Predictions of a model fitted to DFT for materials that may not exist.

interface between Rh$_{3}$Ti and amorphous SiO$_{2}$ by ML-r2SCAN (remark: a learned potential made the glass; this method failed a lab check) => gate electrode EWF 4.4 eV
interface between largely disordered YTa and amorphous Al$_{2}$O$_{3}$ by ML-r2SCAN (remark: a learned potential made the glass; this method failed a lab check) => gate electrode EWF 3.3 eV
Ru3Mn on amorphous Al2O3 by ML-r2SCAN (remark: a learned potential made the glass; this method failed a lab check) => gate electrode EWF 4.5 eV
Au3Ba on amorphous SiO2 by ML-r2SCAN (remark: a learned potential made the glass; this method failed a lab check) => gate electrode EWF 3.1 eV